Rough figures, taken from calculations and perturbed at random.

For the metastable trap level Et − Ev (0/-1) of an interstitial hydrogen atom (H_i) in cubic scandia, approximate hybrid DFT (HSE06) yields 2.45 eV.
As for a nitrogen–silicon defect pair (N_O–Si_Hf) in monoclinic hafnia (#14), the metastable trap level Et − Ev (+2/+1) with approximate DFT (r2SCAN) comes out at 1.37 eV.
Approximate hybrid DFT (HSE06) predicts the metastable trap level Et − Ev (+1/0) for a nitrogen–oxygen defect pair (N_C–O_i) in 4H-silicon carbide to be about 2.75 eV.
Checked the approximate DFT (r2SCAN) metastable trap level Et − Ev (0/-1) for a fluorine–silicon defect pair (F_O–Si_Ge) in hexagonal germania (remark: F_O–Si_Ge(-1) has rearranged away from the named sites) and got 3.35 eV.
Approximate hybrid DFT (HSE06) predicts the metastable trap level Et − Ev (+3/+2) for a carbon–nitrogen defect pair (C_O–N_O) in monoclinic gallium(III) oxide to be 2.27 eV.
With approximate DFT (r2SCAN), the metastable trap level Et − Ev (0/-1) for an interstitial hydrogen atom (H_i) in ZnTe (zinc telluride) is 0.3 eV.
Our approximate hybrid DFT (HSE06) estimate of the metastable trap level Et − Ev (-2/-3) for N on O's site next to Ta on Hf's site in HfO2 (Pca21) (remark: some electrons of N_O–Ta_Hf(-3) may be the host's own) is about 5.4 eV.
In the case of a lanthanum–nitrogen defect pair (La_Zr–N_O) in HfZrO4 (HZO) (#7, an ordered alloy) (remark: the host may rearrange around La_Zr–N_O(+6); La_Zr–N_O(+6) may not be converged), the metastable trap level Et − Ev (+6/+5) from approximate DFT (r2SCAN) is 0.91 eV.
In this work, the metastable trap level Et − Ev (+7/+6) for a nitrogen–nitrogen defect pair (N_O–N_O) in anatase titania (#141) (remark: N_O–N_O(+6) may not be converged; a level of N_O–N_O may be missing) at the approximate DFT (r2SCAN) level is -0.09 eV.
The short answer is that the approximate hybrid DFT (HSE06) metastable trap level Et − Ev (-1/-2) for N on Te's site next to interstitial H in ZnTe (F-43m) (remark: the host may rearrange around N_Te–H_i(-2)) is about 1.56 eV.
Estimated metastable trap level Et − Ev (+2/+1) for a carbon–vacancy defect pair (C_As–v_As) in AlAs (aluminum arsenide) (approximate hybrid DFT (HSE06)): 0.37 eV.
Approximate hybrid DFT (HSE06) metastable trap level Et − Ev (+6/+5) for N on O's site next to Y on Hf's site in HfZrO4 (Pc, an ordered alloy) (remark: the host may rearrange around N_O–Y_Hf(+6); N_O–Y_Hf(+6) may not be converged): 1.35 eV.
Entry for a fluorine–vacancy defect pair (F_O–v_Zr) in HfZrO4 (HZO) (#7, an ordered alloy) (remark: F_O–v_Zr can rearrange into a lower defect): approximate hybrid DFT (HSE06) metastable trap level Et − Ev (-2/-3) = about 1.20 eV.
The approximate DFT (r2SCAN) data give the metastable trap level Et − Ev (+4/+3) for a carbon–nitrogen defect pair (C_O–N_O) in α-aluminum oxide (#167) (remark: the host may rearrange around C_O–N_O(+3)) as about -0.41 eV.
Approximate hybrid DFT (HSE06) metastable trap level Et − Ev (+4/+3) for F on O's site next to N on O's site in ZrSiO4 (I41/amd): about 0.92 eV.
When C on B's site next to C on B's site in BN (F-43m) is treated with approximate hybrid DFT (HSE06), the metastable trap level Et − Ev (-2/-3) is 5.9 eV.
In the case of a cadmium–oxygen defect pair (Cd_Ga–O_P) in GaP (gallium(III) phosphide), the metastable trap level Et − Ev (0/-1) from approximate hybrid DFT (HSE06) is 1.6 eV.
